# A fitted model's guesses for known or invented materials (not first-principles results)

ML-r2SCAN gives SrAl14Si2Rh3 (space group P-3) a shear modulus of 60 GPa.